Output of a DFT surrogate for possibly hypothetical materials (not calculations).

When the (011) surface of K3VSe4 [Pnma] is calculated with ML-r2SCAN+rVV10, the surface energy per unit area is 0.30 J/m2.

When the (21-30) surface of Yb2Fe3O7 [P63/mmc] is calculated with ML-r2SCAN+rVV10, the surface energy per unit area is 1.43 J/m2.